Surrogate-model predictions

Compound & Theory & Remark & W_sep [J m-2] \\
\hline
HfSi₂(001) on Cr₂AlC(0001) & ML-estimated r2SCAN+rVV10 & - & 4.53 \\
CuInO₂(011̄2) on ZnSe(100) & ML-estimated r2SCAN+rVV10 & - & 0.65 \\
cubic La(111) on InGaP₂(112) [zincblende (110)] & ML-estimated r2SCAN+rVV10 & this method failed a lab check: work of separation & 2.26 \\
LuMg(110) on δ-NbN(100) & ML-estimated r2SCAN+rVV10 & - & 2.91 \\
Ta₂N(101̄0) on Y₂C(0001) & ML-estimated r2SCAN+rVV10 & - & 2.61 \\
Im-3m V(100) on P63/mmc Hf2S(10-12) & ML-estimated r2SCAN+rVV10 & - & 3.49 \\
W₂B(101) with a CuZn(110) overlayer & ML-estimated r2SCAN+rVV10 & this method has passed no lab check, and failed one on pairs that react & 3.7 \\
CaWO₄(112) with a K(110) overlayer & ML-estimated r2SCAN+rVV10 & this method failed a lab check: a work of adhesion's change between two substrates & 0.64 \\